Machine-learning estimates, not calculations

ML-estimated r2SCAN+rVV10 predicts that Mo₂GaC (0001) on a Na₂O (110) substrate (remark: this method failed a lab check: work of separation) has a work of separation of 1.8 J/m2.
ML-estimated r2SCAN+rVV10 gives NiSi₂ (111) on a Cr₃Si (110) substrate a work of separation of 4.67 J/m2.
ML-estimated r2SCAN+rVV10 predicts that hexagonal Co (10-10) on a NiSb₂ (010) substrate has a work of separation of 2.32 J/m2.
ML-estimated r2SCAN+rVV10 predicts that Pm-3m TbZn(111) on P63/mcm Hf5Si3(0001) has a work of separation of 2.99 J/m2.
ML-estimated r2SCAN+rVV10 predicts that ZrTe (10-10) on a NbGe₂ (10-11) substrate has a work of separation of 1.08 J/m2.
ML-estimated r2SCAN+rVV10 gives LaPd₃ (110) on a DyH₂ (110) substrate a work of separation of 2.36 J/m2.
ML-estimated r2SCAN+rVV10 gives CaCrO₄ (100) on a Ba₂PbO₄ (112) substrate a work of separation of 0.83 J/m2.
ML-estimated r2SCAN+rVV10 gives AlInAs₂ (112) [zincblende (110)] on a cubic CdS (110) substrate a work of separation of 1.42 J/m2.
ML-estimated r2SCAN+rVV10 gives Ta₅Si₃ (110) on a Nd (0001) substrate a work of separation of 3.12 J/m2.
ML-estimated r2SCAN+rVV10 predicts that BaPd (111) on a NbC (100) substrate has a work of separation of 1.45 J/m2.
ML-estimated r2SCAN+rVV10 gives YbIn (111) on a c-BN (111)B substrate (remark: this method failed a lab check: work of separation) a work of separation of 2.41 J/m2.
ML-estimated r2SCAN+rVV10 gives Pm-3m Ti3AlC(100) on Fm-3m TaN(100) a work of separation of 3.22 J/m2.